| Crystal | Space group | System | Method | Remark | Result |
|---|---|---|---|---|---|
| NiP on 6H-SiC(000-1) | - | - | ML-r2SCAN with HSE06 band edges | this method failed a lab check | electron barrier 1.02 eV |
| amorphous Ga25Se43Te32 | - | - | ML-r2SCAN+D3 | a learned potential made the glass | predicted gap without tail states 1.16 eV |
| Mo2O6Ta | R3m | - | ML-r2SCAN+U+rVV10 | - | hole mass 3.9 m_e |
| rhodium ditelluride–monolayer lead iodide interface | - | - | ML-r2SCAN+rVV10 | - | unrelaxed work of separation 0.21 J/m² |
| AlO5ScSi | Pmma | - | ML-DFT-r2SCAN | - | formation energy -3.32 eV per atom |
| Mn2AsSe3 | Fdd2 | (010) surface | ML-DFT-r2SCAN | - | work function 5.17 eV |
| CuHfHgNaO4 | P-1 | substitutional Ni impurity at the Cu site | an ML model of the study of a defect (r2SCAN, against HSE06's band edges) | further charges may be stable | defect's formation energy in mid-gap, under the growth that favours it 1.19 eV |
| MgSSeZn | P3m1 | substitutional Li impurity at the Mg site, under the most favorable growth conditions for the defect | ML-r2SCAN with HSE06 band edges | further charges may be stable | formation energy with Fermi level in mid gap 0.05 eV |
| interface between Be3Ni and zirconia | - | - | ML-DFT-r2SCAN | a learned potential made the glass | unrelaxed work of separation 3.32 J/m² |
| glassy Zr0.81Ti0.11Nb0.05P0.03Ox | - | - | ML-r2SCAN with HSE06's shift | a learned potential made the glass; this method failed a lab check | predicted Tauc gap 4.47 eV |
| Na2TiAl | P4/mmm | - | ML-DFT-r2SCAN | - | formation energy 0.10 eV per atom |
| GeHfS2 | P6_3/mmc | - | ML-r2SCAN+rVV10 | - | bulk modulus 61 GPa |
| scandium(0001)–cuprite-structured cuprous oxide (111) interface | - | - | ML-r2SCAN+rVV10 with HSE06 band edges | - | electron barrier 0.75 eV |
| cubic potassium magnesium fluoride (100)/orthorhombic ScAlN2(110) [wurtzite (10-10)], lattice match 2 | - | - | ML-r2SCAN+rVV10 with HSE06 band edges | - | valence offset (film less substrate) -4.71 eV |
| amorphous Sb32Ge11Se57 | - | - | ML-r2SCAN with HSE06's shift | a learned potential made the glass; this method failed a lab check | predicted Tauc gap 1.26 eV |
| film of Al0.8Ti0.2O0.64N0.64 on gallium nitride | - | - | ML-r2SCAN with hybrid band edges | a learned potential made the glass; this method failed a lab check | electron barrier 1.06 eV |
| amorphous Si66N15H19 at 2.361 g/cm³ | - | - | ML-r2SCAN+rVV10 | a learned potential made the glass | Young's modulus 112 GPa |
| interface of AlxGa1−xP (x = 0.9375) with AlAs1−xSbx (x = 0.1875), pseudomorphic on GaAs(001) | - | - | ML-HSE06 with spin–orbit coupling | this method failed a lab check | hole barrier from the first layer into the second -0.73 eV |
| hexagonal cadmium selenide (0001)A/tetragonal AlInP2(100) [zincblende (110)], lattice match 3 | - | - | ML-r2SCAN+rVV10 with HSE06 band edges | - | valence offset (film less substrate) -0.17 eV |
| glassy Te0.76Se0.14Ge0.1 | - | - | ML-r2SCAN with HSE06's shift | a learned potential made the glass; this method failed a lab check | predicted Tauc gap 0.63 eV |
| aluminum(II) oxide | Pnnm | - | ML-r2SCAN+rVV10, quasi-harmonic to first order | - | mean linear thermal expansion at 300 K by r2SCAN 7.4 10⁻⁶/K |
| Co3Cr2Nb2Pt14V | R-3m | - | ML-DFT-r2SCAN | - | shear modulus 107 GPa |
| amorphous Sb12Se68Te20 | - | - | an ML model of a learned potential | - | density 4.88 g/cm³ |
| interface of SrHfxSn1−xO3 (x = 0.5) with AgTaxNb1−xO3 (x = 0.25), pseudomorphic on SrSnO3(001) | - | - | an ML model of a dielectric-dependent hybrid with spin–orbit coupling | this method failed a lab check | electron barrier from the first layer into the second -3.05 eV |